Estimates, from a fitted model

For each compound: ML-estimated Debye temperature θ_D [K]; ML-estimated formation enthalpy [eV per atom]; ML-estimated average volume per atom [Å³]; ML-estimated bulk modulus K [GPa]
PrNiSb: 250 -0.9 22.5 82
EuO13: 228 -0.46 14.81 17.9
PdPb: 168 -0.36 20.9 86
Cmcm CaYNiSe3: 252 -1.7 22.6 56
MnRhSe: 238 -0.56 16.92 97
Ba5In3.2Ga0.8Bi5: 141 -0.76 36.4 32.2
GdCr2In: 258 -0.19 19.65 74
Cu3S2O9: 399 -1.2 11.54 55